Task: estimate the ML-r2SCAN+rVV10 with HSE06 band edges result for the cubic Al (110)/trigonal Te (10-10) interface (remark: this method failed a lab check).
Answer: electron injection barrier 0.3 eV

Task: estimate the ML-r2SCAN+rVV10 result for the tetragonal Zr2NiSe2 (001) surface (I4/mmm, no. 139).
Answer: vacuum work function 4.4 eV